Estimated by a model fitted to DFT

Task: estimate the ML-estimated r2SCAN+rVV10 result for a cubic Ag (111)/cubic ScAl3 (100) junction.
Answer: ideal work of separation (W_sep) 2.29 J/m^2

Q: What does ML-estimated r2SCAN+rVV10 give for a cubic K (111)/cubic Bi2Ru2O7 (111) junction?
A: The ideal work of separation (W_sep) is 1.79 J/m^2.